Machine-learning estimates for real and hypothetical materials (not simulated directly).

Ca(111) on top of IrO2(110) / ML-r2SCAN+rVV10 (remark: this method failed a lab check) / work of separation 4.2 J/m²
amorphous S15Bi24Te61 / ML-r2SCAN+D3 (remark: a learned potential made the glass) / formation energy -0.1 eV/atom
RhGa on Si(110), with segregated Hf / ML-r2SCAN / interface energy 0.1 J/m²
Co3Si5 in P-3m1, (10-11) surface / ML-r2SCAN / adsorption energy of COOH by r2SCAN -1.3 eV
Y5Hf5Al2Ga2O2 in I4/mcm / ML-r2SCAN (remark: without LO-TO splitting) / top optical phonon 432 cm⁻¹
non-crystalline La14.1B14.1Si9.9O62 / ML-r2SCAN with HSE06's shift (remark: a learned potential made the glass; this method failed a lab check) / estimated Tauc gap 6.4 eV
Mg2In3BiPt2 intermetallic in I4/mmm / ML-r2SCAN+rVV10 / bulk modulus 77 GPa
Y20Co2Te13P3Se in P-42m / ML-r2SCAN+rVV10 / plasma frequency 1.8 eV
P63/mmc BN(0001) on Cmcm Gd3NbO7(111) / ML-r2SCAN+rVV10 with HSE06 band edges (remark: 4f levels left out) / valence offset (film less substrate) 0.5 eV
cesium bismuth sulfide (CsBiS2) in C2/c / ML-HSE06 / electronic permittivity 4.6
Fm-3m Ag(110) on P63/mcm Nb5N6(0001) / ML-r2SCAN+rVV10 (remark: this method failed a lab check) / work of separation 1.9 J/m²
amorphous Zr55Ga13Te32 / ML-r2SCAN (remark: a learned potential made the glass) / static dielectric constant 19
BiOsZn4 intermetallic in Pmma, (001) surface plane / ML-RPBE / adsorption energy of O by RPBE 0.7 eV
a-SiAlYON (19.5 at.% Si, 9.2 at.% Al, 8.1 at.% Y, 60.1 at.% O and 3.2 at.% N) / an ML model of a learned potential / density 3.1 g/cm³
Sc(0001) on top of SrO-ended SrTiO3(001) / ML-r2SCAN+rVV10 with HSE06 band edges / electron barrier 0.0 eV
amorphous tantalum hafnium gallium oxide (Ta0.37Hf0.35Ga0.28O2.045) / ML-r2SCAN+rVV10 (remark: a learned potential made the glass) / formation energy -3.0 eV/atom